# Neural-network predictions

Compound & Space group & Case & Functional & Remark & Result \\
\hline
La3Fe2Ge & Cmmm & - & ML-r2SCAN & - & cohesive energy per atom with spin-orbit coupling (SOC) 4.23 eV/atom \\
Ag2AlBS4 & I-4 & (102) face, from the bulk band edges & ML-HSE06 & - & E_vac − E_CBM 3.33 eV \\
Sr3Rh4Ge4 & I-43m & - & ML-r2SCAN & - & 700–1350 nm absorption cross section per volume of a sphere in water in the small-particle limit 7.28 μm²/μm³ \\
Ti2PtAu & P4/mmm & - & ML-r2SCAN & - & L* 77.5 \\
ZnIn2SiSb4 & I-42m & evaluated at temperature T = 300 K & ML-r2SCAN+rVV10 & - & Γ_4ph as a percentage of Γ_total for heat-carrying phonons 16.6 \\
CsAgHfSe3 & Cmcm & - & ML-HSE06 & - & predicted band gap with SOC 1.37 eV \\
B7SbH8F32 & C2/c & - & ML-HSE06 & - & electronic contribution to the polarizability 22.1 Å³ per formula unit \\
BaY2MnHPO2F2 & P63mc & - & ML-r2SCAN & - & net magnetic moment μ 0.000 Bohr magnetons per atom \\
LiNiCr(PO4)2 & Cm & - & ML-r2SCAN+U & - & m_dh* 9.2 m_e \\
RhSe2 & P63/mmc & Se antisite on the Rh site & ML-HSE06 & further charges may be stable & (0/−1) charge transition level below the CBM 0.33 eV \\
Ag2GaBS4 & I-4 & at 300 K & ML-r2SCAN & - & frequency below which phonons contribute 90% of κ_L 162 cm⁻¹ \\
Ba3Zn2As3 & P-4n2 & - & ML-r2SCAN & - & imaginary relative permittivity (2nk) at 633 nm 6.8 \\
Rb2PuNp2S6 & C2/m & - & ML-r2SCAN+rVV10 shifted to the HSE06 gap & - & birefringence at a wavelength of 589 nm 0.84 \\
RhRuS & R-3m & - & ML-HSE06 & - & sub-gap reflectivity R 0.383 \\
ThTe3 & P21/m & - & ML-r2SCAN+rVV10 & - & energy of cohesion 4.60 eV/atom \\
CsTm(SeO3)Br2 & P21/c & - & ML-r2SCAN & - & energy spacing of the two uppermost valence bands 0.000 eV \\
Cs4PaSn2I13Cl6 & P21 & - & ML-r2SCAN with spin–orbit coupling & - & valence-band spin-splitting constant 0.1178 eV Å \\
N8H12Ta4 & P21/c & - & ML-r2SCAN+rVV10 & - & energy spacing of the two uppermost valence bands 0.118 eV \\
Zr8BN2 & C2/m & - & ML-r2SCAN & - & atomic volume 18.1 Å^3/atom \\
ZnIn2SeO3 & P1 & - & ML-r2SCAN & - & highest LO phonon frequency at Γ 598 cm⁻¹ \\
BaSi(PO4)2 & C2/m & evaluated at temperature T = 300 K & ML-r2SCAN+U & - & 100 × κ_C/(κ_P + κ_C) 6.0 \\
La2Ga3Ni5 & P-4m2 & - & ML-r2SCAN & - & interband imaginary permittivity ε″ at 1.5 eV 23.5 \\
NbSi & Pnma & - & ML-r2SCAN & - & elastic constant C11 294 GPa \\
Al21Cu11Ag9Pt8 & I41/a & - & ML-r2SCAN & - & L* 81.5 \\
Ba2Ni3Sn & R-3m & - & ML-r2SCAN & - & minimum unscreened plasma frequency 2.86 eV \\
Nb3Cd3Sn6O13 & F-43m & - & ML-r2SCAN & - & R at the reflectance dip 20.5 % \\
MgSc3MnZnPd8 & I4/m & - & ML-r2SCAN & - & spectral reflectance R(λ) at 633 nm 52.8 % \\
CuNi3Sn2Te8 & Imm2 & - & ML-r2SCAN & - & transport spin polarization P_t 25 % \\
CaYNiF7 & Pca21 & at 300 K & ML-r2SCAN+U & - & Γ_4ph as a percentage of Γ_total for heat-carrying phonons 14.7 \\
Au7Sn5 & C2/m & - & ML-r2SCAN & - & D(E_F) 0.365 per eV per atom \\
Mg2TiSe4 & P21/c & - & ML-r2SCAN+rVV10 shifted to the HSE06 gap & - & predicted onset energy in excess of the band gap E_g 0.122 eV \\
CaPdAuSn2 & P21/m & - & ML-r2SCAN & - & lowest bulk plasmon energy 11.9 eV \\